Estimated by a model fitted to DFT

monoclinic ZrO2, calcium substituting for zirconium next to magnesium substituting for zirconium by ML-HSE06 (remark: shallow levels aren't counted) -> E(0/-2) − E_VBM 1.33 eV
elemental silicon, vanadium interstitial neighboring a Ni interstitial by estimated DFT-HSE06 -> Eb for (Ni_i-vanadium_i)^{×} formed from Ni_i^{×} + vanadium_i^{×} (energy cost of separating the pair) 0.42 eV